ML estimates for known or invented materials (not calculations):

When NbON (space group I41md) is calculated with ML-DFT-r2SCAN, the formation energy with spin-orbit coupling is -1.93 eV/atom.
We ran ML-DFT-r2SCAN on FeCuSn (space group Pmc21) and found that its formation energy with spin-orbit coupling is 0.11 eV/atom.